Calculated results with some random noise added

At the approximate HSE06 level, substitutional Ca on the Hf site complexed with substitutional C on the O site in m-HfO2 shows a binding energy of the complex (C_O (q = +2) + Ca_Hf (q = -2) -> (C_O-Ca_Hf) (q = 0), positive if bound) of 1.02 eV.